A fitted model's guesses for possibly hypothetical materials (not calculations)

(112) BaGa2Po4 surface (I422) by ML-RPBE => E_ads(H) from RPBE 0.43 eV
(100) Nb16B3Se10N24 surface (Amm2) by ML-r²SCAN => r²SCAN ΔE_ads(H) -0.72 eV